* Mn3B2N4 (P2_12_12_1): ML-r²SCAN transverse sound velocity 3.75 km/s
* Ta3Mn6Ag2P9O38 (C2/m): ML-r²SCAN+U transverse sound velocity 3.11 km/s